Estimates for ideal, clean interfaces

[ML-predicted r2SCAN+rVV10] Ta₃B₂(100) (P4/mbm)/CdSnAs₂(101) (I4̄2d) stack (remark: this method failed a lab check: work of separation): work of interfacial separation = 2.59 J m⁻²
[ML-predicted r2SCAN+rVV10] ZnF₂(100) (P4₂/mnm)/LaTaO₄(001) (P2₁/c) stack: work of interfacial separation = 1.38 J m⁻²
[ML-predicted r2SCAN+rVV10] Al3Sc(111) on NbO(110) (niobium monoxide structure) (remark: this method has passed no lab check, and failed one on pairs that react): work of separation (WoS) = 2.81 J m⁻²
[ML-predicted r2SCAN+rVV10] MgI₂(0001) (P3̄m1)/SrCaGe(001) (Pnma) stack: work of interfacial separation = 0.28 J m⁻²
[ML-predicted r2SCAN+rVV10] ZrRh₃(100) (Pm3̄m)/PbSe(100) (Fm3̄m) stack (remark: this method failed a lab check: work of separation): work of interfacial separation = 2.3 J m⁻²
[ML-predicted r2SCAN+rVV10] Ir(111) (Fm3̄m)/NbSb₂(101̄) (C2/m) stack: work of interfacial separation = 2.69 J m⁻²
[ML-predicted r2SCAN+rVV10] FePd(001) (P4/mmm)/Ni₃P(110) (I4̄) stack: work of interfacial separation = 3.84 J m⁻²
[ML-predicted r2SCAN+rVV10] CuSbS₂(001) (Pnma)/CdSe(100) (F4̄3m) stack: work of interfacial separation = 0.47 J m⁻²
[ML-predicted r2SCAN+rVV10] KLaO₂(101̄4) (R3̄m)/ZrO₂(111) (Fm3̄m) stack: work of interfacial separation = 0.61 J m⁻²
[ML-predicted r2SCAN+rVV10] WB(001) (I4₁/amd)/CoB(001) (Pnma) stack: work of interfacial separation = 4.73 J m⁻²
[ML-predicted r2SCAN+rVV10] Ta₂B(101) (I4/mcm)/Ni₂Ge(100) (Pnma) stack: work of interfacial separation = 4.66 J m⁻²
[ML-predicted r2SCAN+rVV10] NbN(101̄0) (P6̄m2)/V₃Ge(110) (Pm3̄n) stack: work of interfacial separation = 3.83 J m⁻²